Surrogate-model predictions

Compound; Functional; Remark; Work of separation [J/m²]
Pd (001) on SiO2 (101) (α-cristobalite structure); ML-predicted r2SCAN+rVV10; this method failed a lab check: a work of adhesion's change between two substrates; 0.37
Pm-3n V3Si(100) on Pm-3m Ti3InN(100); ML-predicted r2SCAN+rVV10; -; 3.68
I4/mmm TiAl3(101) on P6322 Ni3N(10-11); ML-predicted r2SCAN+rVV10; -; 4.56
ScPtSb (110)/MgF2 (110) junction; ML-predicted r2SCAN+rVV10; -; 1.16
HoTe (100)/AgInS2 (101) junction; ML-predicted r2SCAN+rVV10; this method failed a lab check: work of separation; 1.08
P-6m2 WN(0001) on Pmmn Cu3Al(100); ML-predicted r2SCAN+rVV10; -; 4.67
PrPt2 (111)/TiAl (001) junction; ML-predicted r2SCAN+rVV10; -; 3.84
hexagonal NbN (10-10)/TiO2 (110) [P42/mnm] junction; ML-predicted r2SCAN+rVV10; this method failed a lab check: work of separation; 0.83
Fm-3m NiSi2(111) on Fd-3m Si(100); ML-predicted r2SCAN+rVV10; this method failed a lab check: work of separation; 1.92
monoclinic BiVO4 (010)/BaTiF6 (10-10) junction; ML-predicted r2SCAN+rVV10; -; 0.44
IrO2 (110)/Mo3Al2C (100) junction; ML-predicted r2SCAN+rVV10; -; 4.03
Bi(0001) on Ti-ended Ti2SnC(0001) (211 MAX structure); ML-predicted r2SCAN+rVV10; this method has passed no lab check, and failed one on pairs that react; 1.83
Cmcm Hf3AlN(001) on P-3m1 ZrSe2(0001); ML-predicted r2SCAN+rVV10; this method failed a lab check: work of separation; 1.58
TaB2 (10-12)/K2O (110) junction; ML-predicted r2SCAN+rVV10; this method failed a lab check: work of separation; 2.14
Rh (001) on YB2 (10−11) (aluminium diboride structure); ML-predicted r2SCAN+rVV10; this method has passed no lab check, and failed one on pairs that react; 4.44
As (0001)/Pt2Si (100) junction; ML-predicted r2SCAN+rVV10; -; 1.2